orthorhombic Ag3PS4 (100)/rhombohedral Al2O3 (0001) junction; ML-r2SCAN+rVV10 (remark: this method failed a lab check); work of separation W_sep 0.72 J/m^2
La4Th3O12 [P1], La self-interstitial (La_{i}); ML-r2SCAN with HSE06 band edges (remark: further charges may be stable); transition level ε(1+/0) measured from the VBM 4.65 eV
Ga5AsSi3O15 [P-1]; ML-HSE06 with spin-orbit coupling where it matters, over all directions; electron effective mass 0.77 m₀
Zn3AsSe4Cl [P63mc]; ML-r2SCAN+rVV10; mh* 1.12 m₀
SiZn2 [I-42d], temperature: 300; ML-DFT-r2SCAN; average lattice thermal conductivity κL at 300 K without isotope scattering (Boltzmann transport equation, r2SCAN) 3.05 W m-1 K-1
C4H12F6P2Si [C2/c]; ML-r2SCAN+rVV10; ΔHf -1.08 eV atom⁻¹
NaLi3GeO4 [I4/m], O vacancy diffusion, ion charge: -2, path: the easiest; ML-r2SCAN on a learned potential's paths; migration energy barrier 0.76 eV
AgMg2AcTe4 [I-42m], neutral Ac vacancy (VAc), Ac-rich conditions; ML-r2SCAN+rVV10; ΔEf 6.90 eV
Sr2CaLa2HfO8 [C2/c], O vacancy (VO); ML-DD-RSH-CAM (remark: further charges may be stable); transition level ε(1+/0) measured from the VBM 5.22 eV
Sc4Ni2CoAl [R-3m]; ML-DFT-r2SCAN; estimated Eg 0.00 eV
GdCo2Pt2(001) [I4/mmm]; ML-DFT-r2SCAN; surface energy σ 1.67 J/m^2
film of Hf2Cu on CdZnTe2 (110); ML-DFT-r2SCAN; energy per unit interface area 0.42 J/m^2